Calculated results with some random noise added

With approximate HSE06 hybrid DFT, we obtain for Si on Hf's site next to a vacancy of O in HfO2 (space group Pca21) a trap depth Ec − Et (4-/3-) of 0.73 eV. Calculations on Mg_Ga–Mg_Ga in wurtzite GaN (space group P6₃mc) with approximate HSE06 hybrid DFT yield an association energy (isolated defects minus complex) for (Mg_Ga–Mg_Ga)²⁻ formed from Mg_Ga⁻ + Mg_Ga⁻ of -0.3 eV.